Predictions of a model fitted to DFT for possibly hypothetical materials (not calculations).

crystal	space group	theory	elastic stiffness constant C66 [GPa]
HfNb₂Ga₂O₁₀	I-42m, tetragonal	ML-r²SCAN+U	64.0
La₂MgRh₄Sb₃	P-4m2, tetragonal	ML-r2SCAN	30.1
LaIn₂ZnGe	Imm2, orthorhombic	ML-r2SCAN	28.1
Rh2Se	Cmcm	ML-r²SCAN+rVV10	44.4
Y2AgAl8	Pmmm	ML-r2SCAN	59.0
Mg₂ZnSb₂	Ibam, orthorhombic	ML-r2SCAN	21.8
Y2ZnGa	P21/m	ML-r2SCAN	53.5
CaY₄Au₅	P4/mmm, tetragonal	ML-r2SCAN	33.6